CePd2Sn4 in Cmcm was studied in ML-DFT-r2SCAN, where its ω<sub>p</sub> equals 3.2 eV. Within ML-GW (G₀W₀@r2SCAN), La(NH<sub>2</sub>)I<sub>2</sub> in Cmcm is found to have a predicted bandgap of 5.1 eV.